Approximate values: calculated results with some random noise added.

Estimated unrelaxed interfacial cleavage energy for the Cu(100)/MoSi2N4 monolayer junction (approximate r²SCAN+rVV10): about 0.3 J/m^2.
Density functional theory with approximate r2SCAN meta-GGA puts the work of separation with slabs frozen at the interface geometry for the interface between crystalline CuRu and a-Al2O3, interfacial oxygen 2 nm⁻² (remark: a learned potential made the glass) at about 1.17 J/m^2.
For the partitioning energy (bulk In0.5Al0.5As minus bulk In0.5Ga0.5As) of interfacial As-site Bi in the In0.5Al0.5As/In0.5Ga0.5As(001) heterostructure (1.44×10¹⁴ atoms/cm²), approximate r2SCAN meta-GGA yields 0.18 eV.
The energy barrier for migration along [0 0 1] for migration of the gallium interstitial in rutile tin dioxide (charge state +3), according to approximate r2SCAN meta-GGA, is 0.36 eV.
Within approximate HSE06 hybrid DFT, the binding energy of the complex (positive if bound) for As_{N}⁰ + As_{N}⁰ → (As_{N}–As_{N})⁰ for a nearest-neighbor As_{N}–As_{N} pair in gallium nitride (GaN) comes to -0.3 eV.
The approximate r2SCAN meta-GGA data give the (0/1+) defect level above the top of the valence band for a nearest-neighbor F_{O}–V_{O} pair in bixbyite scandium oxide as 4.19 eV.
Result for As on Si's site next to S on O's site in alpha-quartz SiO2 (P3221), approximate HSE06 hybrid DFT level, binding energy of the complex (positive if bound) for neutral pair from neutral constituents: about 1.1 eV.
If approximate r²SCAN+rVV10 with HSE06 band edges is used for monolayer BiClTe stacked on monolayer GaS, the resulting band offset CBM(top layer) − CBM(bottom layer) is -0.80 eV.
Approximate HSE06 hybrid DFT (2+/3+) defect level below the bottom of the conduction band for a nearest-neighbor N_{O}–Sr_{Hf} pair in monoclinic hafnium oxide: 5.10 eV.
We report the approximate r²SCAN (VASP, relaxed, k points: 4) segregation energy with respect to a bulk site for C for Ge in the film (site 1, with 3 Ge and 1 Si as neighbours) at a contact of amorphous Ti0.50(Si,Ge)0.50 on Si0.5Ge0.5, sample 17 as 0.38 eV.
For a system consisting of SrSnO3/SrZrO3 on LaScO3(001), the approximate dielectric-dependent hybrid + SOC band offset VBM(first layer) − VBM(second layer) is about 0.11 eV.
For reference, the approximate r²SCAN with HSE06 band edges Schottky barrier to the valence band for the interface between Pd3Hf and a-SiO2 (remark: a learned potential made the glass; doubtful) is 5.23 eV.
Within the approximate HSE06 hybrid DFT approximation, the metastable (2+/3+) defect level below the bottom of the conduction band for a nearest-neighbor S_{O}–Cu_{i} pair in monoclinic hafnium oxide (remark: a level of S_O–Cu_i may be missing) takes the value about 4.61 eV.
